Neural-network predictions (not calculations):

1. Fr2PtO2 (space group #139): ML-r2SCAN+rVV10 shifted to the HSE06 gap theoretical maximum power conversion efficiency of a 0.5 μm thick solar cell from direct absorption 5.1 %
2. Sr3BSbN2 (space group #62): ML-r2SCAN+rVV10 shifted to the HSE06 gap theoretical maximum power conversion efficiency of a 0.5 μm thick solar cell from direct absorption 14.1 %
3. BiGa2Se4 (space group #126): ML-r2SCAN shifted to the HSE06 gap+SOC theoretical maximum power conversion efficiency of a 0.5 μm thick solar cell from direct absorption 15.5 %
4. Ag3TeS3I (space group R3m): ML-r2SCAN+rVV10 shifted to the HSE06 gap theoretical maximum power conversion efficiency of a 0.5 μm thick solar cell from direct absorption 14.9 %
5. KPuF5 (space group #24): ML-r2SCAN shifted to the HSE06 gap theoretical maximum power conversion efficiency of a 0.5 μm thick solar cell from direct absorption 0.1 %
6. Li3TaV3CuTe2Se6 (space group #6): ML-r2SCAN shifted to the HSE06 gap theoretical maximum power conversion efficiency of a 0.5 μm thick solar cell from direct absorption 25.5 %
7. C4H10SeS2Cl4 (space group #84): ML-r2SCAN+rVV10 shifted to the HSE06 gap theoretical maximum power conversion efficiency of a 0.5 μm thick solar cell from direct absorption 1.5 %
8. FrLiSe (space group #129): ML-r2SCAN shifted to the HSE06 gap+SOC theoretical maximum power conversion efficiency of a 0.5 μm thick solar cell from direct absorption 9.5 %
9. MgScO(BO3) (space group #14): ML-r2SCAN+rVV10 shifted to the HSE06 gap theoretical maximum power conversion efficiency of a 0.5 μm thick solar cell from direct absorption 0.0 %
10. LaF3 (space group #194): ML-r2SCAN shifted to the HSE06 gap theoretical maximum power conversion efficiency of a 0.5 μm thick solar cell from direct absorption 0.0 %
11. Au3In5S12 (space group #230): ML-r2SCAN shifted to the HSE06 gap theoretical maximum power conversion efficiency of a 0.5 μm thick solar cell from direct absorption 26.5 %
12. Ge4Br9IO4S (space group #7): ML-r2SCAN+rVV10 shifted to the HSE06 gap theoretical maximum power conversion efficiency of a 0.5 μm thick solar cell from direct absorption 2.4 %
13. KSnF5 (space group C2/c): ML-r2SCAN shifted to the HSE06 gap theoretical maximum power conversion efficiency of a 0.5 μm thick solar cell from direct absorption 0.0 %
14. Cs2FrBiF6 (space group #225): ML-r2SCAN shifted to the HSE06 gap+SOC theoretical maximum power conversion efficiency of a 0.5 μm thick solar cell from direct absorption 0.1 %
15. FrCsRb4Sn2F14 (space group C2): ML-r2SCAN shifted to the HSE06 gap theoretical maximum power conversion efficiency of a 0.5 μm thick solar cell from direct absorption 0.0 %
16. Sr12Be3ZnGe8O32 (space group #82): ML-r2SCAN shifted to the HSE06 gap theoretical maximum power conversion efficiency of a 0.5 μm thick solar cell from direct absorption 0.0 %
17. In2GaCrS6 (space group #15): ML-r2SCAN shifted to the HSE06 gap theoretical maximum power conversion efficiency of a 0.5 μm thick solar cell from direct absorption 15.9 %
18. SrCo3(P2O7)2 (space group P21/c): ML-r2SCAN+U shifted to the HSE06 gap theoretical maximum power conversion efficiency of a 0.5 μm thick solar cell from direct absorption 0.0 %
19. K7Ta3Se8N6O15 (space group Imm2): ML-r2SCAN shifted to the HSE06 gap theoretical maximum power conversion efficiency of a 0.5 μm thick solar cell from direct absorption 6.2 %
20. CuPdF4 (space group #30): ML-r2SCAN+U shifted to the HSE06 gap theoretical maximum power conversion efficiency of a 0.5 μm thick solar cell from direct absorption 2.1 %
21. Mg2Br3Cl (space group #12): ML-r2SCAN+rVV10 shifted to the HSE06 gap theoretical maximum power conversion efficiency of a 0.5 μm thick solar cell from direct absorption 0.0 %
22. Fr2SnBr6 (space group #128): ML-r2SCAN+rVV10 shifted to the HSE06 gap theoretical maximum power conversion efficiency of a 0.5 μm thick solar cell from direct absorption 6.1 %
23. Co2Ta2O7 (space group C2/m): ML-r2SCAN+U shifted to the HSE06 gap theoretical maximum power conversion efficiency of a 0.5 μm thick solar cell from direct absorption 0.0 %
24. Cs2KScCl6 (space group #225): ML-r2SCAN+rVV10 shifted to the HSE06 gap theoretical maximum power conversion efficiency of a 0.5 μm thick solar cell from direct absorption 0.0 %